Estimates for ideal, clean interfaces

Q: What does surrogate r2SCAN+rVV10 give for P42/nmc HfO2(001) on Fd-3m Y2Ti2O7(100)?
A: The work of separation is 2.1 J/m².

Q: What does surrogate r2SCAN+rVV10 give for a LaScO3 (100) [Pnma]/ScF3 (110) [Pm-3m] junction?
A: The work of separation is 2.14 J/m².

Task: estimate the surrogate r2SCAN+rVV10 result for Ca (001) on VSi2 (0001) (C40 structure) (remark: this method has passed no lab check, and failed one on pairs that react).
Answer: work of separation 1.92 J/m²

Task: estimate the surrogate r2SCAN+rVV10 result for an Au (110) [Fm-3m]/Ir (110) [Fm-3m] junction.
Answer: work of separation 3.34 J/m²